Crystal & Symmetry & Method & Remark & top zone-centre optical mode [cm⁻¹] \\
\hline
hafnium germanate & P-4m2, No. 115 & ML-r2SCAN & without LO-TO splitting & 814 \\
Ag3SbO3 & Pm & ML-r2SCAN & without LO-TO splitting & 650 \\
BaCa2P2 & P-3m1, No. 164 & ML-r2SCAN+rVV10 & without LO-TO splitting & 264 \\
Tl2Si2O5 & R32, No. 155 & ML-r2SCANh & without LO-TO splitting & 1107 \\